{"formula": "In2AuRh", "sg": "P63/mmc", "case": "(10-12) surface", "xc": "ML-DFT-r2SCAN", "electron work function [eV]": 4.3}
{"formula": "Nb", "sg": "Im-3m", "case": "dilute Si solute", "xc": "ML-DFT-r2SCAN", "solution energy relative to the elemental solute [eV]": -1.1}
{"formula": "(Ag,Li)Ox-inserted amorphous SiO2/HfO2 (inserted cations: 75% Ag, 25% Li)", "xc": "ML-DFT-r2SCAN", "remark": "a learned potential made the glass; this method failed a lab check; the HfO2 is largely crystalline", "change in threshold voltage [V]": -0.98}
{"formula": "ordered SrMgGe0.5Si0.5", "sg": "No. 99", "case": "diffusion of interstitial Ge, path: the easiest", "xc": "ML-r2SCAN on a learned potential's paths", "activation barrier for hopping [eV]": 0.9}
{"formula": "InCdAu3(10-3) slab", "sg": "No. 11", "xc": "an ML model of the study of adsorption in HSE06+D4 (starting from r2SCAN's structures)", "HSE06+D4 adsorption energy of nitrogen [eV]": 2.2}
{"formula": "NiSi2/AlGaSb2(001) stack", "xc": "ML-DFT-r2SCAN", "interfacial energy γ [J m-2]": 0.8}
{"formula": "Ir4InCuSe8", "sg": "No. 216", "xc": "ML-r2SCAN+rVV10", "formation energy per atom [eV atom⁻¹]": -0.4}
{"formula": "P42/n Hf3Ge(110) on P-4m2 AlGaAs2(112) [zincblende (110)]", "xc": "ML-r2SCAN+rVV10 with HSE06 band edges", "remark": "this method failed a lab check", "n-SBH [eV]": 0.8}